YPd3 on diamond(001)
functional: ML-r2SCAN
interfacial energy σ: 4.3 J/m2

TlAl3 intermetallic (Pm-3m, No. 221), (210) face
functional: ML-r2SCAN
E_vac − EF: 4.0 eV

Ti6MoSb2 (P-62m), (21-30) surface
functional: ML-r²SCAN+rVV10
γ_surf: 1.8 J/m2

Sr0.5Ca0.5SnO3/Ba0.5Pb0.5HfO3 on LaScO3(001)
functional: an ML model of a dielectric-dependent hybrid + spin-orbit coupling
remark: this method failed a lab check
CBO (Ba0.5Pb0.5HfO3 − Sr0.5Ca0.5SnO3): 0.8 eV

aluminum iron silicide Al2FeSi (Fm-3m, No. 225)
functional: ML-PBEsol
electron-phonon resistivity at 300 K: 36 μΩ cm

Cs12Sr3NbIn8As13 (P1, No. 1), As monovacancy
functional: ML-HSE06
remark: further charges may be stable
acceptor ionization energy (-/0): 1.0 eV

TiPd2 (P6/mmm)
functional: ML-PBEsol
electron-phonon resistivity at 300 K: 22 μΩ cm

SiO2 with a largely disordered CdRe overlayer
functional: ML-r2SCAN
remark: a learned potential made the glass; this method failed a lab check
effective work function of the metal on the dielectric: 3.8 eV